Estimates, from a fitted model

Each compound, then its ML-estimated melting point [kelvins]
Ca3Al2Ga2Fe2O12 is 1700
Cs3CeSnCl8 is 900
Cr2Se is 1500
Sr3ZnAs8 is 1200
Al17W6Zr2 is 1900
B4Si is 1900
CO3 is 200
CuHg3S4 is 1000
Ba3Li2Eu3Ge3S13 is 1400
holmium monoxide (HoO) is 2900
Pt3Ge is 1400
KNiBr3 is 910
B3S is 2000
Tb4CdOs is 1300
sodium permanganate (NaMnO4) is 620
LiMgSb3P4 is 920
europium digermanide (EuGe2) is 1300
KCl0.59Br0.41 is 980
AgGa2AsS2 is 1200
Cs2SeI6 is 710
Tl3CeCl6 is 810
Au2Pd5 is 1600
Mg3Sb is 1100
LuLiTe2 (I-42d) is 1600
IrSn0.13Se1.87 is 1500
SmGaO3 is 2000
Ru0.87Se0.13 is 2000
Hf2ZnSi4Ni4Au is 1600
GaAs2O6 is 1200
LiNiBr3 is 840
LiMo6Br13 is 750
Dy6WO12 is 2400